A fitted model's guesses (not first-principles results):

Sn (100)/single-layer HfS2 junction | ML-r²SCAN+rVV10 with HSE06 band edges (remark: this method failed a lab check) | electron barrier: 0.28 eV
ZrSiTe/single-layer SnSe2 junction | ML-r²SCAN+rVV10 with HSE06 band edges (remark: this method failed a lab check) | electron barrier: 0.24 eV
monolayer ZrSe3 on PtTe | ML-r²SCAN+rVV10 with HSE06 band edges (remark: this method failed a lab check) | electron barrier: 0.42 eV
Zn (10-10)/single-layer PdS2 junction | ML-r²SCAN+rVV10 with HSE06 band edges (remark: this method failed a lab check) | electron barrier: 0.53 eV